Estimates for ideal, clean interfaces

Task: estimate the surrogate r2SCAN+rVV10 result for Cmce Ga(100) on Fm-3m KF(100) (remark: this method failed a lab check: work of separation).
Answer: ideal work of separation 0.3 J m-2

Q: What does surrogate r2SCAN+rVV10 give for trigonal SrMg2N2(10-11)/α-Li2O(111)?
A: The ideal work of separation is 0.6 J m-2.

Task: estimate the surrogate r2SCAN+rVV10 result for I41/amd Mo2N(100) on Fd-3m LiGa(111).
Answer: ideal work of separation 1.9 J m-2

Task: estimate the surrogate r2SCAN+rVV10 result for Fm-3m Rh(100) on I4/mcm AgAuF4(110) (remark: this method failed a lab check: work of separation).
Answer: ideal work of separation 1.4 J m-2

Q: What does surrogate r2SCAN+rVV10 give for orthorhombic RuB2(110)/cubic RbF(100) (remark: this method failed a lab check: work of separation)?
A: The ideal work of separation is 0.7 J m-2.

Task: estimate the surrogate r2SCAN+rVV10 result for hexagonal Hf5Ge3(10-10)/cubic AlAs(110) (remark: this method failed a lab check: work of separation).
Answer: ideal work of separation 2.4 J m-2

Q: What does surrogate r2SCAN+rVV10 give for Pm-3m Ni3Si(110) on Pm-3m Ni3Ge(110)?
A: The ideal work of separation is 5.8 J m-2.

Q: What does surrogate r2SCAN+rVV10 give for hexagonal C(0001)/cubic Mg2Ge(111) (remark: this method failed a lab check: work of separation)?
A: The ideal work of separation is 0.4 J m-2.

Q: What does surrogate r2SCAN+rVV10 give for tetragonal TiGa3(101)/M'-type GdTaO4(010) (remark: this method failed a lab check: work of separation)?
A: The ideal work of separation is 1.2 J m-2.

Task: estimate the surrogate r2SCAN+rVV10 result for Pm-3m Pd3Sn(100) on Cmc21 Rb2Se3(010) (remark: this method failed a lab check: work of separation).
Answer: ideal work of separation 1.4 J m-2

Q: What does surrogate r2SCAN+rVV10 give for orthorhombic PdGe(011)/cubic PtAl(111)?
A: The ideal work of separation is 2.9 J m-2.

Q: What does surrogate r2SCAN+rVV10 give for cubic TiIr3(100)/orthorhombic Sr2Nb2O7(010) (remark: this method failed a lab check: work of separation)?
A: The ideal work of separation is 1.6 J m-2.